Estimated by a model fitted to DFT

Within surrogate HSE06, a nearest-neighbor pair of a F interstitial and Se in place of one O atom in monoclinic HfO2 [P21/c] is found to have a complex binding energy for total charge +5 of 2.52 eV.
Within ML-HSE06, a single N atom replacing Si as a nearest neighbour of a single Pd atom replacing Si in diamond cubic Si is found to have a Fermi-level-dependent binding energy at the conduction band's bottom of 1.56 eV.
Interstitial Ga beside Be substituting for Ga in wurtzite GaN was studied in surrogate HSE06, where its binding energy (positive if they attract) (Be_Ga(-1) + Ga_i(+3) → Be_Ga–Ga_i(+2)) equals 4.18 eV.
N at a site normally held by O immediately neighbouring Zn on the Al sublattice in theta-Al2O3 [C2/m] was studied in ML-estimated HSE06, where its binding energy at E_F = the conduction band's bottom equals -0.8 eV.
A pair made of a vanadium substitutional on silicon and a beryllium substitutional on silicon in 4H-SiC was studied in ML-predicted HSE, where its pairing energy (> 0 is attractive) for E<sub>F</sub> at the CBM equals -0.84 eV.